Surrogate-model predictions

formula & space group & case & functional & remark & result \\
\hline
zinc-blende GaP & - & nearest-neighbor pair of a missing Ga atom and a S_P substitution & ML-predicted HSE06 & shallow levels aren't counted & location of ε(+1/0) above the valence band edge 0.01 eV \\
hexagonal La2O3 & P-3m1 & nearest-neighbour configuration of the O_i defect and one Te atom in place of a host O atom & ML-HSE06 & shallow levels aren't counted & +6/+4 thermodynamic level (from VBM) 0.7 eV \\